Learned estimates of DFT results for materials that may not exist (not calculations)

Task: estimate the ML-DFT-r2SCAN result for O₂₃Zr₁₂ (P1, no. 1).
Answer: direction-averaged coefficient of linear thermal expansion (CLTE) at 300 K 8 ppm/°C